- body-centered cubic V (100) on top of hexagonal La₁₀Si₈O₃ (101̄0), coincidence cell 2: ML-r2SCAN+rVV10 contact potential difference Φ(V) − Φ(La₁₀Si₈O₃) 0.76 eV
- orthorhombic CaZrO₃ (010) grown on cubic Si (111), coincidence cell 3: ML-r2SCAN+rVV10 with HSE06 band edges electron barrier from Si into CaZrO₃ 0.97 eV
- AuTa₃Hf₃Sb₂ (space group P6̄2m, no. 189): ML-DFT-r2SCAN estimated electronic band gap E_g with SOC included 0.00 eV
- BaSc2Ga4Pd3 (space group C2/m): ML-DFT-r2SCAN 633 nm reflectance 57.4 %
- MgFr₂F₅ (space group P4/mmm, no. 123): ML-r2SCAN shifted to the HSE06 gap refractive index at 589 nm (E ⊥ c) 1.58
- Er₆Sb₂Te₃Se₉ (space group P6₃/mmc, no. 194), temp. 300 K: ML-r2SCAN+rVV10 thermal diffusivity of the lattice 0.93 mm²/s
- Cu₇Po₂S₆ICl₂ (space group Pm, no. 6): ML-DFT-r2SCAN largest shear piezoelectric strain coefficient 9.8 pC/N
- Al₂GaSe₃ (space group C2/m, no. 12): ML-r2SCAN+rVV10 and r2SCAN electron–LO-phonon coupling constant α_e 0.50
- Ir (111)–Mg-terminated MgB₂ (0001) (aluminium diboride type) interface: ML-r2SCAN+rVV10 (remark: this method failed a lab check) equilibrium wetting angle θ_eq 62 degrees
- CdCa₂Se₃ (space group Cc, no. 9), Ca_Cd center, at the defect's most favorable μ limit: ML-r2SCAN+rVV10 with HSE06 band edges (remark: further charges may be stable) defect formation energy at the valence band maximum (q = 0) 0.51 eV
- PdSrF₆ (space group R3̄, no. 148): ML-DFT-r2SCAN normal-incidence reflectance below the band gap 0.0535
- MnCr₃Ta₄ (space group P4/mmm, no. 123): ML-DFT-r2SCAN Poisson's ratio 0.314
- Ga₂AgY₂ (space group C2/c, no. 15): ML-DFT-r2SCAN resistivity scaling figure of merit ρλ for the best axis 21.7 ×10⁻¹⁶ Ω m²
- PdCr₂Ba₇Se₁₂ (space group Cmcm, no. 63), Br_Se center: ML-DFT-HSE06 (remark: further charges may be stable) (0/1+) defect level below the bottom of the conduction band 0.30 eV
- Rb4Zn4Bi3Sb4As (space group I4mm): ML-rev-vdW-DF2 average volume per atom 31.7 Å^3/atom
- Pd₅Cu₅Al₁₀Sc₃Y₂ (space group R3m, no. 160): ML-DFT-r2SCAN absorptive part of the interband relative permittivity at 3 eV 11.5